Neural-network predictions for materials that may not exist (not calculations).

* Ba1 O14 P4 Rh2 (No. 2), at 300 K: ML-r2SCAN median phonon group velocity (heat-carrying modes) 2.81 km/s